Neither calculated nor measured, every value below is a machine-learned model's estimate of what the named method would find. Some random noise has been added.

For the neutral-interstitial binding energy of the defect in diamond-cubic germanium made by adding titanium at an interstitial site to a vacant site bordered by two As in substitutional positions, surrogate HSE06 yields 2.8 eV.
For the vanadium interstitial added to a cluster of two Bi substituted next to a vacancy in diamond-cubic Ge (remark: all defects neutral), the surrogate HSE06 stepwise interstitial binding energy is 1.78 eV.
Property: binding energy E_b for neutral pair from neutral constituents (energy cost of separating the pair); system: the Al_Ge-Se_Ge complex in zinc-blende SiGe (F-43m, no. 216, alloy in an ordered configuration); surrogate HSE06 value: 1.3 eV.
With the surrogate HSE06 functional, the binding energy of the complex (positive means attraction) for neutral pair from neutral constituents for Co on a lattice site neighboring an Ag interstitial defect in diamond-cubic germanium (Fd-3m) works out to 1.2 eV.
System: an extra boron atom between lattice sites added to a vacancy with three S on neighbouring lattice sites in Si-I; functional: surrogate HSE06; neutral-interstitial binding energy: 1.5 eV.
With the surrogate HSE06 functional, the binding energy (positive if they attract) (between neutral defects) for a V_Si-Ru_i pair in diamond cubic Si works out to 3.8 eV.
The value we adopt for the surrogate HSE06 interstitial-to-cluster binding energy of carbon at an interstitial site added to a vacancy whose nearest neighbours include four Te in silicon (Si) (remark: all defects neutral) is 1.3 eV.
Next is the Cu<sub>Si</sub>-As<sub>Si</sub> associate in elemental silicon-I, where surrogate HSE06 puts the binding energy for neutral defects (isolated defects minus complex) at about 1.61 eV.
Density functional theory with surrogate HSE06 puts the binding energy (positive if they attract) (between neutral defects) for the H_Ge-Cuᵢ complex in diamond-cubic germanium (Fd3̄m, no. 227) at about 2.5 eV.
Note on the B–B complex (B_Si–B_Si) in zinc-blende Si0.5Ge0.5 (ordered alloy): pair binding energy for neutral pair from neutral constituents (energy released on pairing) with surrogate HSE06 is 0.0 eV.
With surrogate HSE06, the association energy for neutral defects (energy released on pairing) for a vacancy of Ge next to interstitial Cl in diamond-cubic Ge (Fd-3m) is 2.3 eV.
Our surrogate HSE06 estimate of the binding energy (positive if they attract) (between neutral defects) for Re on Si's site next to interstitial vanadium in zinc-blende SiGe (F-43m, an ordered alloy) is 2.5 eV.
Within the surrogate HSE06 approximation, the Eb for neutral pair from neutral constituents (energy released on pairing) for a boron–nickel defect pair (B_Si–Ni_Si) in zinc-blende SiGe (ordered alloy) takes the value 0.24 eV.
Result for a pair made of a Be substitutional and a Nb substitutional in diamond cubic elemental silicon (Fd-3m), surrogate HSE06 level, binding energy of the complex (energy cost of separating the pair) for neutral defects: about 1.8 eV.
The surrogate HSE06 number for the complex binding energy (neutral defects, positive if bound) of substitutional Li on the Ge site next to the vanadium interstitial in zinc-blende Si$_{0.5}$Ge$_{0.5}$ (F$\bar{4}$3m, cubic, an ordered alloy) is 2.3 eV.
Note that the surrogate HSE06 association energy for neutral pair from neutral constituents (energy cost of separating the pair) for Cd_Si-Ptᵢ in diamond cubic silicon is 1.8 eV.
In surrogate HSE06, the binding energy (positive if they attract) (between neutral defects) associated with the V_Ge-Nb_i associate in zinc blende Si0.5Ge0.5 (long-range-ordered alloy) is 2.5 eV.
Turning to Fe_i–Hf_Ge in zincblende SiGe (F-43m, #216, ordered alloy structure), the surrogate HSE06 pairing energy for neutral pair from neutral constituents (energy released on pairing) amounts to 1.40 eV.
